Approximate values from a learned model for possibly hypothetical materials (not simulated directly)

[ML-r²SCAN+rVV10] Ca6TaS8 in Fm-3m: luminous transmittance of a 10 nm thick film = 94 %
[ML-DFT-r2SCAN] La5Ga2Cu2Si3 in C2: luminous transmittance of a 10 nm thick film = 27 %
[ML-DFT-r2SCAN] MoSi62Sb in P42/mnm: luminous transmittance of a 10 nm thick film = 34 %
[ML-DFT-r2SCAN] Mg2Pt5Sc in Pbam: luminous transmittance of a 10 nm thick film = 15 %
[ML-DFT-r2SCAN] La2Ni3Ir in R-3m: luminous transmittance of a 10 nm thick film = 20 %
[ML-DFT-r2SCAN] LaAg5Se4 in Immm: luminous transmittance of a 10 nm thick film = 54 %
[ML-DFT-r2SCAN] In4AsPdPt10 in P-1: luminous transmittance of a 10 nm thick film = 21 %
[ML-DFT-r2SCAN] Cu2AgGa in P21/m: luminous transmittance of a 10 nm thick film = 32 %
[ML-DFT-r2SCAN] Sr8Nb5InAgW4 in P4/mmm: luminous transmittance of a 10 nm thick film = 30 %
[ML-DFT-r2SCAN] Sc3PdAl12 in P4/mmm: luminous transmittance of a 10 nm thick film = 14 %
[ML-DFT-r2SCAN] Sr2CaCuP2C2 in P-4m2: luminous transmittance of a 10 nm thick film = 67 %
[ML-DFT-r2SCAN] Zr4CuC2S in P-6m2: luminous transmittance of a 10 nm thick film = 37 %
[ML-DFT-r2SCAN] Ag2AuSn in Pmmn: luminous transmittance of a 10 nm thick film = 19 %
[ML-DFT-r2SCAN] ScNbAl4 in Pmma: luminous transmittance of a 10 nm thick film = 19 %
[ML-r²SCAN+rVV10] La5Sb4S in I4/m: luminous transmittance of a 10 nm thick film = 42 %
[ML-DFT-r2SCAN] Mg10Ni5Ag2Ru6Au in Cm: luminous transmittance of a 10 nm thick film = 23 %